Output of a DFT surrogate for real and hypothetical materials (not calculations).

ML-r2SCAN+rVV10 predicts that CuBeGaSe3 [Cc, monoclinic] (temperature: 300) has a mean lattice thermal conductivity with one isotope of each element at 300 K by the Boltzmann equation in r2SCAN of 10.1 W/(m K).